Properties predicted by machine learning for possibly hypothetical materials.

ML-r2SCAN run on monoclinic Li3Ag3P2O8 (space group Pm) finished: electronic part of the relative permittivity at the r²SCAN level = 3.32
ML-HSE06, on the structure from r2SCAN+U run on monoclinic Gd3ScTe2O12 (space group C2/c) finished: high-frequency dielectric constant = 3.85
ML-HSE06 run on monoclinic AgCd2InS4 (space group Cm) finished: high-frequency dielectric constant = 5.54
ML-r2SCAN+U and HSE06 run on monoclinic VP2O7 (space group C2/c) finished: high-frequency dielectric constant = 2.80
ML-r2SCAN run on monoclinic HoAgZnAs2 (space group P2/m) finished: electronic part of the relative permittivity at the r²SCAN level = 15.3
ML-r2SCANh run on monoclinic Zn2TiO4 (space group C2) finished: high-frequency dielectric constant = 4.46
ML-PBE0 run on orthorhombic Na3B3O5(OH)2 (space group Pnma) finished: high-frequency dielectric constant = 2.19
ML-r2SCAN run on triclinic Ca6Zr6SeS17 (space group P1) finished: high-frequency dielectric constant = 6.78